Surrogate-model predictions

CaTi2O4(021) deposited on niobium phosphide (103) / ML-predicted r²SCAN+rVV10 / work of separation: 2.84 J/m²
platinum(111)/rhenium diboride (11−20) interface / ML-predicted r²SCAN+rVV10 (remark: this method has passed no lab check, and failed one on pairs that react) / work of separation: 4.84 J/m²
Pm-3m NbRh3(100) on Im-3m Cs(100) / ML-predicted r²SCAN+rVV10 / work of separation: 1.38 J/m²
NdPt2(110) deposited on NbAu2(10-10) / ML-predicted r²SCAN+rVV10 / work of separation: 4.05 J/m²
α-W(100) deposited on cadmium telluride (100) / ML-predicted r²SCAN+rVV10 (remark: this method failed a lab check: work of separation) / work of separation: 2.34 J/m²
I4/mcm Ir3Si(110) on C2/m TaTe2(20-1) / ML-predicted r²SCAN+rVV10 / work of separation: 1.82 J/m²
cobalt disilicide (111) deposited on calcium(111) / ML-predicted r²SCAN+rVV10 / work of separation: 3.04 J/m²
tungsten carbide (10-11) deposited on LaCu2(0001) / ML-predicted r²SCAN+rVV10 / work of separation: 3.41 J/m²
TaNi3(010) deposited on CuBSe2(101) / ML-predicted r²SCAN+rVV10 (remark: this method failed a lab check: work of separation) / work of separation: 2.75 J/m²
P63/mmc Re(10-10) on P63/mcm Hf5Si3(0001) / ML-predicted r²SCAN+rVV10 / work of separation: 4.27 J/m²
ditantalum boride (101) deposited on α-W(110) / ML-predicted r²SCAN+rVV10 / work of separation: 5.02 J/m²
Zr2InN(0001) deposited on copper germanium telluride (010) / ML-predicted r²SCAN+rVV10 / work of separation: 2.6 J/m²
I4/mcm Zr2Ni(101) on P-3m1 SiTe2(0001) / ML-predicted r²SCAN+rVV10 / work of separation: 3.03 J/m²
xenon tetrafluoride (10-2) deposited on cesium lead chloride (100) / ML-predicted r²SCAN+rVV10 / work of separation: 0.55 J/m²
germanium(111) deposited on Bi2GeTe4(0001) / ML-predicted r²SCAN+rVV10 / work of separation: 0.59 J/m²
P-3m1 SiTe2(10-10) on P21/c La2SiO5(100) / ML-predicted r²SCAN+rVV10 (remark: this method failed a lab check: work of separation) / work of separation: 0.37 J/m²
terbium(0001) deposited on niobium(100) / ML-predicted r²SCAN+rVV10 / work of separation: 3.12 J/m²
zirconium digermanide (010) deposited on PdCu3(111) / ML-predicted r²SCAN+rVV10 / work of separation: 3.08 J/m²
tantalum phosphide (001) deposited on Ti2AlC(0001) / ML-predicted r²SCAN+rVV10 / work of separation: 4.53 J/m²
pentavanadium trisilicide (100) deposited on silver iodide (100) / ML-predicted r²SCAN+rVV10 (remark: this method failed a lab check: work of separation) / work of separation: 2.09 J/m²
hexagonal lanthanum(0001) deposited on aluminum(111) / ML-predicted r²SCAN+rVV10 / work of separation: 2.21 J/m²
titanium(0001)/Ti-terminated Ti2AlC(0001) interface / ML-predicted r²SCAN+rVV10 (remark: this method has passed no lab check, and failed one on pairs that react) / work of separation: 4.25 J/m²
P-3m1 SrMg2As2(0001) on P63mc ZnS(0001)A / ML-predicted r²SCAN+rVV10 / work of separation: 0.39 J/m²
terbium arsenide (100) deposited on NaErS2(0001) / ML-predicted r²SCAN+rVV10 (remark: this method failed a lab check: work of separation) / work of separation: 0.72 J/m²